Actually the ML-estimated elastic constant C44 of TmGaGe5Ru6 is 46 GPa. Actually the ML-estimated elastic constant C44 of B2 Fe3 Ge1 is 120 GPa. Actually the ML-estimated elastic constant C44 of Ce0.3Hf0.7O2 is 73 GPa.